| compound | functional | remark | n-type barrier height [eV] |
|---|---|---|---|
| α-W (111)/Ba₂CaWO₆ (001) stack | ML-r²SCAN+rVV10 with HSE06 band edges | this method failed a lab check | 0.63 |